# Approximate values from a learned model for known or invented materials (not simulated directly)

cubic K3Ca3Se8 (potassium calcium selenide) (#220)
functional: ML-r2SCAN+rVV10
T_D: 207 K

rhombohedral HfNbBi4 intermetallic (#160)
functional: ML-r2SCAN+rVV10
T_D: 167 K

tetragonal La9Mg2Mn3Au3 intermetallic (#129)
functional: ML-r2SCAN
T_D: 169 K

YCoAg (P-62m)
functional: ML-r2SCAN
T_D: 266 K

triclinic BaCoS2O8 (#2)
functional: ML-r2SCAN+U
T_D: 365 K

Sr2Ag7Al3 (P2/m)
functional: ML-r2SCAN
T_D: 264 K

monoclinic TlSc5Lu5NaS16 (#12)
functional: ML-r2SCAN
T_D: 270 K

Zn4Sc3 (I4/mmm)
functional: ML-r2SCAN
T_D: 376 K

hexagonal SrAg5 intermetallic (#191)
functional: ML-r2SCAN
T_D: 210 K

triclinic LiLa2AgO4 (lithium lanthanum silver oxide) (#1)
functional: ML-r2SCAN
T_D: 319 K

LaMg9AlIn (P4/nmm)
functional: ML-r2SCAN
T_D: 363 K

NaBa3NbO6 (P1)
functional: ML-r2SCAN
T_D: 352 K